Machine-learning estimates, not calculations

Compound & Method & Remark & Work of separation [J/m^2] \\
\hline
R-3m KSmS2(10-14) covered by Pm-3m KMgH3(110) & estimated r2SCAN+rVV10 & - & 0.53 \\
Pnma HfSi(001) covered by Fm-3m Cu(111) & estimated r2SCAN+rVV10 & - & 2.86 \\
I4/mcm Nb5Ge3(211) covered by Fd-3m YNi2(100) & estimated r2SCAN+rVV10 & - & 3.59 \\
P21/c BaO2H2(001) covered by R-3m RbTmO2(10-14) & estimated r2SCAN+rVV10 & - & 0.97 \\
P21/c MoO2(10-1) covered by Pm-3m ScPt3(110) & estimated r2SCAN+rVV10 & - & 1.97 \\
P-3m1 TiSe2(0001) on P63/mmc Tb(0001) & estimated r2SCAN+rVV10 & - & 2.57 \\
P4/nmm PrOBr(001) covered by R-3m RbLaS2(10-11) & estimated r2SCAN+rVV10 & - & 0.23 \\
F-43m Li2AgSb(110) covered by Pm-3m NbRh3(110) & estimated r2SCAN+rVV10 & this method failed a lab check: work of separation & 2.73 \\
P4/nmm BaHCl(101) covered by P63/mmc Mg(0001) & estimated r2SCAN+rVV10 & this method failed a lab check: work of separation & 0.35 \\
I-42d MgGeP2(101) covered by P-6m2 TaN(10-10) & estimated r2SCAN+rVV10 & this method failed a lab check: work of separation & 1.05 \\
Fd-3m HfMo2(110) on P-62m Pt2Ge(10-10) & estimated r2SCAN+rVV10 & - & 5.03 \\
P-4m2 AlInP2(100) [zincblende (110)] covered by Pnma NiSi(001) & estimated r2SCAN+rVV10 & this method failed a lab check: work of separation & 1.72 \\